# Estimates from a network trained on simulations for possibly hypothetical materials (not simulated directly)

According to ML-r2SCAN+rVV10, Mn3CoAs4 [P-3m1] has a formation energy of -0.4 eV/atom.

According to ML-r2SCAN, RhSbTe [P213] (at 300 K) has an isotopically pure lattice thermal conductivity of 16 W/(m K).

According to ML-HSE06, N on O's site in Pb2TiO4 [P42/mbc] (remark: further charges may be stable) has a transition level above valence band (0/-1) of 0.6 eV.

At the ML-r2SCAN+rVV10 level, P-3m1 BaMg2As2 (0001) on Pm-3m Sc3InN (100) (remark: this method failed a lab check) shows a work of separation of 1.6 J/m².